Output of a DFT surrogate for known or invented materials (not first-principles results)

CaLa<sub>2</sub>Y<sub>4</sub> in R-3m, No. 166 by ML-r2SCAN -> cohesive energy E<sub>c</sub> including the spin-orbit interaction 3.70 eV per atom
SrRh4Sn6 in I-42m by ML-r2SCAN -> cohesive energy E<sub>c</sub> including the spin-orbit interaction 4.29 eV per atom
Nd<sub>3</sub>Zn<sub>9</sub>Se<sub>11</sub>Br<sub>3</sub>Cl<sub>2</sub> in P2<sub>1</sub>/c, No. 14 by ML-r²SCAN+rVV10 -> cohesive energy E<sub>c</sub> including the spin-orbit interaction 3.49 eV per atom
Mn2Ga18As16N3 in P63mc by ML-r2SCAN -> cohesive energy E<sub>c</sub> including the spin-orbit interaction 3.38 eV per atom
Nb<sub>4</sub>Ni<sub>2</sub>N in Fd-3m, No. 227 by ML-r2SCAN -> cohesive energy E<sub>c</sub> including the spin-orbit interaction 6.28 eV per atom
LiNbMoO<sub>6</sub> in Pbcn, No. 60 by ML-r2SCAN -> cohesive energy E<sub>c</sub> including the spin-orbit interaction 5.91 eV per atom
SiSn3O(NO4)3 in P21/m by ML-r2SCAN -> cohesive energy E<sub>c</sub> including the spin-orbit interaction 4.46 eV per atom
BeCl<sub>2</sub> (beryllium dichloride) in Ibam, No. 72 by ML-r²SCAN+rVV10 -> cohesive energy E<sub>c</sub> including the spin-orbit interaction 3.87 eV per atom
BaTa(BF<sub>4</sub>)F<sub>6</sub> in P2<sub>1</sub>/c, No. 14 by ML-r2SCAN -> cohesive energy E<sub>c</sub> including the spin-orbit interaction 5.50 eV per atom
AlCd<sub>2</sub>Rh<sub>3</sub>Se<sub>2</sub>S<sub>6</sub> in Fd-3m, No. 227 by ML-r2SCAN -> cohesive energy E<sub>c</sub> including the spin-orbit interaction 3.90 eV per atom
Ba<sub>4</sub>Ir<sub>3</sub>O<sub>10</sub> in P2<sub>1</sub>/c, No. 14 by ML-r2SCAN -> cohesive energy E<sub>c</sub> including the spin-orbit interaction 5.27 eV per atom
Yb<sub>2</sub>BaS<sub>4</sub> in Fd-3m, No. 227 by ML-r2SCAN -> cohesive energy E<sub>c</sub> including the spin-orbit interaction 4.74 eV per atom
CuAgPdIn in F-43m, No. 216 by ML-r2SCAN -> cohesive energy E<sub>c</sub> including the spin-orbit interaction 3.51 eV per atom
Ca<sub>2</sub>RhIr<sub>3</sub>Si<sub>4</sub> in P-4m2, No. 115 by ML-r2SCAN -> cohesive energy E<sub>c</sub> including the spin-orbit interaction 5.69 eV per atom
RaIn<sub>2</sub>Te<sub>4</sub> in I422, No. 97 by ML-r²SCAN+rVV10 -> cohesive energy E<sub>c</sub> including the spin-orbit interaction 3.16 eV per atom
Zr<sub>2</sub>Ga<sub>6</sub>Fe<sub>2</sub>W in C2/m, No. 12 by ML-r2SCAN -> cohesive energy E<sub>c</sub> including the spin-orbit interaction 4.34 eV per atom